All results below come from a machine-learned surrogate that estimates what the named method would give; none is a calculation or measurement. Some random noise has been added.

With the surrogate DFT (r2SCAN) functional, the minimum segregation energy (interface minus semiconductor interior, at the most favourable site) for the O_i defect at the SiGe(001) face beneath a layer of Bi (remark: an idealized interface) works out to -0.4 eV.
The short answer is that the surrogate DFT (r2SCAN) interfacial dopant segregation energy for a single C atom replacing Ge at the interface of Ge(001) with an overlayer of Bi (remark: an idealized interface) is 0.31 eV.
Surrogate DFT (r2SCAN) best-site segregation energy for the Zn interstitial at the SiGe(001) face beneath a layer of MnSi (FeSi type) (remark: an idealized interface): about -1.85 eV.
Turning to an interstitial Au atom in the interfacial region of W/Si(110) (remark: an idealized interface), the surrogate DFT (r2SCAN) segregation energy per atom (most stable interface position minus a position inside the semiconductor) amounts to -2.7 eV.
As for an extra Mn atom between lattice sites at the interface of HfSi2 on SiGe(001) (remark: an idealized interface), the segregation energy (minimum dopant energy over interface sites minus its energy within the semiconductor) with surrogate DFT (r2SCAN) comes out at about -2.37 eV.
Density functional theory with surrogate DFT (r2SCAN) puts the segregation energy per atom (most stable interface position minus a position inside the semiconductor) for the Te_Si substitutional defect at the interface of a-Sc0.9Al0.1O1.5 on Si(001) (remark: an idealized interface; a learned potential made the glass) at -0.8 eV.
Our surrogate DFT (r2SCAN) estimate of the best-site segregation energy (interface minus semiconductor interior) for Te on a host lattice site at the interface between NiGe (MnP type) and Si(111) (remark: an idealized interface) is -1.46 eV.
For a system consisting of an interstitial Ta atom at the interface between a-Ca0.8Ge0.2O1.2 and SiGe(001) (remark: an idealized interface; a learned potential made the glass), the surrogate DFT (r2SCAN) segregation energy (minimum dopant energy over interface sites minus its energy within the semiconductor) is about -2.6 eV.
Note that the surrogate DFT (r2SCAN) best-site segregation energy (interface minus semiconductor interior) for Pd5B2 (relaxed from COD 1525620) on Si(111) with one S atom in place of a host Si atom at the interface (remark: an idealized interface) is -2.0 eV.
We consider an extra Na atom between lattice sites at the Y (hcp)/Ge(111) interface (remark: an idealized interface), for which the surrogate DFT (r2SCAN) interfacial segregation energy is -1.96 eV.
When As occupying one Si site in the interfacial region of Nb/SiGe(110) (remark: an idealized interface) is treated with surrogate DFT (r2SCAN), the dopant segregation energy (best interface site relative to the semiconductor interior, negative if the interface is preferred) is -1.6 eV.
In this work, the solute segregation energy (energy with the dopant at its preferred interface site less that with it in the semiconductor) for the Au (fcc)/Si(001) heterointerface hosting B on a host lattice site (remark: an idealized interface) at the surrogate DFT (r2SCAN) level is -0.5 eV.
